Every entry in this file is a machine-learned estimate of what the listed functional would return, not a calculated or measured result. Some random noise has been added.

Modelling the S_Si substitutional defect next to an extra F atom between lattice sites in Si (Fd-3m) with ML-estimated HSE06, one finds that the neutral-pair binding energy is 2.5 eV.
For a system consisting of the first-neighbour pair formed by substitutional O and an extra Ti atom between lattice sites in Ge (Fd-3m), the ML-estimated HSE06 pair binding energy (neutral charge states, negative if unbound) is 2.9 eV.
With the ML-estimated HSE06 functional, the interstitial trapping energy for the defect in Si (Fd-3m) made by adding the Li interstitial to a monovacancy with one Te substituted in its first shell (remark: all defects neutral) works out to 1.5 eV.
In the ML-estimated r2SCAN description of the Se_Si substitutional defect at the boundary between Si(110) and a film of Ni3B (relaxed from COD 8102955) (remark: an idealized interface), the interface segregation energy is about -2.21 eV.
The ML-estimated r2SCAN functional places the relaxed separation work for Ti-ended 312 MAX-type Ti3SiC2(0001) coated with TiN(001), with 12.3 Mg atoms per square nanometre at the boundary (remark: not checked against measurements) at about 0.9 J/m2.
Note on a film of Ag(001) on tetragonal zirconia-type ZrO2(001) with 9.3 atoms/nm² of Cl at the interface (remark: this method failed a lab check: a work of adhesion's change between two substrates): relaxed work of separation (cost per unit area of detaching the film, with the impurity on the more favourable face) with ML-estimated r2SCAN+rVV10 is 0.3 J/m2.
Note on P substituting for S paired with a single W adatom at nearest-neighbour distance in monolayer MoS2: defect-pair binding energy (all species neutral, positive for attraction) with ML-estimated HSE06 is about 0.97 eV.
Density functional theory with ML-estimated HSE06 puts the association energy (energy released on pairing, with all species neutral) for one Na atom in place of a host Hf atom adjacent to La substituting for Zr in HfZrO4 (Pc) at -0.7 eV.
We consider interstitial B sitting between the Sb film and the Si(001) surface (remark: an idealized interface), for which the ML-estimated r2SCAN segregation energy is -1.8 eV.
